Compound & Method & Remark & Unrelaxed interfacial separation energy per unit area [J m⁻²] \\
\hline
Ga3Sn on a HfO2 substrate & ML-r2SCAN & a learned potential made the glass & 0.65 \\
Cd3Nb on amorphous SiO2 & ML-r2SCAN & a learned potential made the glass & 0.16 \\
crystalline Hf3Nb on an Al2O3 substrate, interfacial oxygen 7 nm⁻² & ML-r2SCAN & a learned potential made the glass & 2.32 \\
AuY on an Al2O3 substrate & ML-r2SCAN & a learned potential made the glass & 2.64 \\
crystalline W3HfC4 on a HfO2 substrate & ML-r2SCAN & a learned potential made the glass & 1.98 \\
Pb3Ti on a SiO2 substrate & ML-r2SCAN & a learned potential made the glass & 0.06 \\
TaZr3 on amorphous ZrO2 & ML-r2SCAN & a learned potential made the glass & 4.17 \\
crystalline Ti3NbN4 on amorphous SiO2 & ML-r2SCAN & a learned potential made the glass & 0.77 \\
Hf3V on amorphous HfSiO4 & ML-r2SCAN & a learned potential made the glass & 3.19 \\
Co3Ir on a HfO2 substrate, interfacial oxygen 4.5 nm⁻² & ML-r2SCAN & a learned potential made the glass & 2.55 \\
crystalline Ta3AlN4 on a ZrO2 substrate & ML-r2SCAN & a learned potential made the glass & 2.29 \\
crystalline Pt3Nb on an Al2O3 substrate, interfacial oxygen 4.5 nm⁻² & ML-r2SCAN & a learned potential made the glass & 2.69 \\
SbSi3 on a ZrO2 substrate, interfacial oxygen 4.5 nm⁻² & ML-r2SCAN & a learned potential made the glass & 2.85 \\
Pt3Os on amorphous SiO2 & ML-r2SCAN & a learned potential made the glass & 0.43 \\
AlTl on an Al2O3 substrate & ML-r2SCAN & a learned potential made the glass & 0.83 \\
crystalline Hf3AlC4 on an Al2O3 substrate & ML-r2SCAN & a learned potential made the glass & 3.04 \\
Bi3Co on a HfO2 substrate, interfacial oxygen 7 nm⁻² & ML-r2SCAN & a learned potential made the glass & 2.17 \\
V3Zr on a HfSiO4 substrate, interfacial oxygen 4.5 nm⁻² & ML-r2SCAN & a learned potential made the glass & 2.07 \\
crystalline Mo3Mg on a ZrO2 substrate, interfacial oxygen 4.5 nm⁻² & ML-r2SCAN & a learned potential made the glass & 3.21 \\
Au3Zr on a HfO2 substrate & ML-r2SCAN & a learned potential made the glass & 2.10 \\
Ag3Zn on an Al2O3 substrate & ML-r2SCAN & a learned potential made the glass & 0.64 \\
Nb3Sr on a HfO2 substrate & ML-r2SCAN & a learned potential made the glass & 2.48 \\
crystalline NbTaC2 on a SiO2 substrate & ML-r2SCAN & a learned potential made the glass & 0.94 \\
crystalline Ca3TiN4 on a ZrO2 substrate, interfacial oxygen 2 nm⁻² & ML-r2SCAN & a learned potential made the glass & 3.89 \\
crystalline Pt3Tl on an Al2O3 substrate, interfacial oxygen 2 nm⁻² & ML-r2SCAN & a learned potential made the glass & 1.40 \\
TaY on a SiO2 substrate & ML-r2SCAN & a learned potential made the glass & 3.01 \\
MoNi on amorphous HfO2 & ML-r2SCAN & a learned potential made the glass & 2.37 \\
ZrSi on a ZrO2 substrate, interfacial oxygen 7 nm⁻² & ML-r2SCAN & a learned potential made the glass & 3.16 \\
crystalline CrMo on an Al2O3 substrate & ML-r2SCAN & a learned potential made the glass & 2.53 \\
crystalline CrTa on a ZrO2 substrate & ML-r2SCAN & a learned potential made the glass & 3.71 \\
Sb3Tc on amorphous ZrO2 & ML-r2SCAN & a learned potential made the glass & 0.22 \\
crystalline TiVN2 on an Al2O3 substrate, interfacial oxygen 2 nm⁻² & ML-r2SCAN & a learned potential made the glass & 2.41 \\